Surrogate-model predictions for known or invented materials:

| Compound | Space group | System | Functional | Remark | Result |
|---|---|---|---|---|---|
| Na5MnO4 | Pmn21 | (120) surface | ML-DFT (r2SCAN) | - | γ_surf 0.58 J/m2 |
| ScB12(110) deposited on cubic C(100), lattice match 3 | - | - | ML-r²SCAN+rVV10 | this method failed a lab check | separation work 5.15 J/m2 |
| Fm-3m LiF(100) on F-43m GaP(110) | - | - | ML-r²SCAN+rVV10 with HSE06 band edges | - | valence-band offset (LiF minus GaP) -5.03 eV |
| InGe3N5 | Pca21 | - | ML-r²SCANh | - | E_form -0.07 eV per atom |
| Nb2BaO6 | C2/c, no. 15 | (100) facet | ML-DFT (r2SCAN) | - | valence band maximum below the vacuum level 5.88 eV |
| Sn2BeHg2Cu5Te10 | C2, no. 5 | - | ML-DFT (r2SCAN) | - | predicted band-gap energy 0.00 eV |
| Ni(001) deposited on rock salt-type BaO(001) | - | - | ML-r²SCAN+rVV10 with HSE06 band edges | - | Schottky barrier Φ_n 1.14 eV |
| Mg3Zn3SiIrAu8 | P-42m, no. 111 | - | ML-DFT (r2SCAN) | - | predicted band-gap energy 0.00 eV |
| AsP | F-43m, no. 216 | (100) facet, from the bulk band edges | ML-DFT (r2SCAN) | - | valence band maximum below the vacuum level 5.02 eV |
| Nb2Ca4O9 | P-3c1, no. 165 | - | ML-DFT (r2SCAN) | - | electronic part of the relative permittivity (ε_el) 3.78 |
| LaPd5 on GaAs(110) | - | - | ML-r²SCAN with HSE06 band edges | this method failed a lab check | Schottky barrier Φ_n 0.74 eV |
| TiAl(101) deposited on fluorite-type NiSi2(110) | - | - | ML-r²SCAN+rVV10 | this method failed a lab check | ideal work of separation (W_sep) 3.23 J/m2 |
| Rh2HfScCa | Cm, no. 8 | - | ML-DFT (r2SCAN) | - | predicted band-gap energy 0.00 eV |
| RuTiCoO6 | Pc, no. 7 | - | ML-DFT (r2SCAN) | - | B_0 229 GPa |
| Zn(0001) deposited on orthorhombic perovskite-type NaTaO3(001) | - | - | ML-r²SCAN+rVV10 with HSE06 band edges | - | Schottky barrier Φ_n 0.13 eV |
| Ni7Si | Fm-3m | - | ML-DFT (r2SCAN) | - | bulk resistivity at room temperature 10.9 μΩ-cm |